The (111) facet of platinum gold sulfide (Pt<sub>2</sub>AuS<sub>4</sub>) in #10 was studied in ML-r²SCAN, where its specific surface energy equals 0.61 J m-2. Within ML-r2SCAN+rVV10, Ag (111) on InTaO<sub>4</sub> (−111) (remark: this method failed a lab check) is found to have a work of interfacial separation per unit area of 0.85 J m-2. Within ML-r2SCAN+rVV10, CoAl (110) on WO<sub>2</sub> (100) (remark: this method failed a lab check) is found to have a work of interfacial separation per unit area of 2.04 J m-2. Mg4Ag2Sn2Se5S2 in P2 was studied in ML-r2SCAN+rVV10, where its enthalpy of formation equals -0.94 eV per atom.